Estimated by a model fitted to DFT

Task: estimate the surrogate r2SCAN+rVV10 result for cubic TiN (100) on top of α-GaF3 (10-14) (remark: this method failed a lab check: work of separation).
Answer: work of interfacial separation 1.17 J m⁻²

Q: What does surrogate r2SCAN+rVV10 give for rhombohedral PtTe (0001) on top of orthorhombic Nb3B4 (001)?
A: The work of interfacial separation is 2.32 J m⁻².

Task: estimate the surrogate r2SCAN+rVV10 result for Pd(001) on PbF2(110) (fluorite structure) (remark: this method failed a lab check: a work of adhesion's change between two substrates).
Answer: work of separation (WoS) 0.78 J m⁻²

Q: What does surrogate r2SCAN+rVV10 give for Fe(110) on ZrO2(100) (polar orthorhombic hafnia structure) (remark: this method failed a lab check: a work of adhesion's change between two substrates)?
A: The work of separation (WoS) is 1.85 J m⁻².